Estimates, from a fitted model

ML-estimated bandgap [eV]
tetragonal Ag4SeO (No. 99) = 0.69
Cu2NbHSe5 = 1.67
RbSb3Te2O12 = 3.76
monoclinic CsAg3O2 (No. 12) = 1.90
Lu0.43Yb0.57VO4 = 3.65
Ag2BaSiO4 = 2.67
In0.1Ga0.84As0.9P0.16 = 1.46
K0.92Li0.08YbO2 = 4.40
Rb2KLuF6 = 9.55
In(CuSe)3 = 0.93
EuBe2Sb2 = 0.59
Ba6GaB3S12 = 3.08
Zn0.98Bi0.02O = 3.18
Cd0.02Zn0.98Se = 2.63
Li2MoSO6 = 4.06
K2O10Sc2Ti3 = 3.49
CaSF4 = 6.15
Na0.5K0.5Zn4B3O9 = 2.55
Ga2Cu0.08Zn0.92O4 = 3.84
Zn0.25Ni0.75Re2O8 = 3.22
(NH4)2NiBr4 = 2.87
GeCrTe2.1O0.9 = 0.64
MgZn2As2 = 1.10
Nb3F8 = 1.35